Tb₂GeO₅ (space group P2₁/c) by ML-r²SCAN → static dielectric constant 13
Ga₂SnF₈ (space group P3̄m1) by ML-r²SCAN (remark: without LO-TO splitting) → highest zone-center phonon frequency 597 cm-1